ML estimates for possibly hypothetical materials (not first-principles results):

formula	symmetry	method	elastic stiffness C33 [GPa]
Ta3Mn7ScAl	Imm2	ML-r²SCAN	245
Na2PdO3	R3c	ML-r²SCAN	159